Estimates, from a fitted model

# ML-estimated out-of-plane lattice constant [ångströms]; ML-estimated melting point [kelvin]; ML-estimated highest zone-centre phonon frequency [cm⁻¹]; ML-estimated incompressibility [GPa]
Ho9.52RuAl3.48 (P63/mmc): 9.7 1300 245 61
tetragonal Cr2Au2In (P42/mnm, No. 136): 7.2 1200 224 104
hexagonal CaZnGe (P63mc, No. 186): 7.4 1300 240 57
rhombohedral EuTe3P (R-3, No. 148): 12.9 1000 353 27.1
trigonal Nb0.34Ti0.66S2 (P-3m1, No. 164): 7.9 1500 385 48.5
tetragonal Tl9InTe6 (I4/m, No. 87): 10.8 820 133 23.7
tetragonal GeTe4AgHgFe (I-4, No. 82): 10.6 820 228 37.6
hexagonal TbAl0.92Ga0.08Ni (P-62m, No. 189): 4.03 1400 305 91
hexagonal KBeSb (P63/mmc, No. 194): 9.4 1200 548 31.7
rhombohedral B4.222Ge0.1C0.9 (R-3m, No. 166): 15.1 2500 1520 225
YBi1.2Sb0.8ClO4 (P4212): 9.8 1300 586 75
LiCa3FeO6 (R-3c): 11.5 1700 675 116
rhombohedral Ba2AsBr (R-3m, No. 166): 26.3 1600 153 27.1
tetragonal NaY(Se2O5)2 (P42/nbc, No. 133): 11.9 870 865 31.3
tetragonal NbIn5Rh (P4/mmm, No. 123): 7.0 1200 224 91
tetragonal CaRb2F4 (I4/mmm, No. 139): 14.0 1200 352 37.4
tetragonal NbO(VO4) (P4/n, No. 85): 4.69 1300 968 53
tetragonal HoCSn3 (I4mm, No. 107): 13.0 1200 451 75
tetragonal In3V2Tl6 (I4/mmm, No. 139): 7.6 720 184 46.0
hexagonal DyPdAs (P-62m, No. 189): 4.27 1800 199 113
tetragonal Nd2MgZnSe5 (I4/mcm, No. 140): 11.9 1500 287 59
rhombohedral CsLaSe2 (R-3m, No. 166): 26.2 1600 160 33.7
tetragonal Na3MgH5 (P4/ncc, No. 130): 8.9 780 1132 26.6
hexagonal YPtAs (P-62m, No. 189): 5.7 1900 205 125
trigonal Fe0.17ZrSe1.9S0.1 (P-3m1, No. 164): 10.3 1600 284 49.2
Lu0.2Ho0.8VO4 (I41/amd): 6.3 2000 899 137
tetragonal Ce2Ga9CoP2 (P4/nmm, No. 129): 10.7 1200 328 89
tetragonal Ti0.9448Hf0.0292Er0.102Al0.924 (P4/mmm, No. 123): 8.1 1800 353 103
tetragonal Ti0.25V0.75Ga2 (I41/amd, No. 141): 7.8 1400 312 120
NaSn6S8 (R-3): 18.2 920 304 34.2
PrPd2Ta2 (I4/mmm): 12.2 1800 202 128
rhombohedral GeSb1.6Bi0.4Te4 (R-3m, No. 166): 37.7 800 173 35.8